Properties predicted by machine learning for known or invented materials.

Q: What does ML-r2SCAN+U give for triclinic BiMgVSe5 (P-1, #2)?
A: The B is 23 GPa.

Task: estimate the ML-r2SCAN+rVV10 result for orthorhombic aluminum oxyhydroxide (Cmc21, #36).
Answer: B 113 GPa

Q: What does ML-DFT-r2SCAN give for tetragonal Ni5Rh3 (I-4m2, #119)?
A: The B is 226 GPa.

Q: What does ML-r2SCAN+U give for monoclinic Ba5Mg3O13 (P21, #4)?
A: The B is 75 GPa.